Learned estimates of DFT results for known or invented materials (not first-principles results).

Sr₃Pd₂(310) surface (I4/mmm, tetragonal)
functional: ML-r2SCAN
surface energy: 0.53 J/m2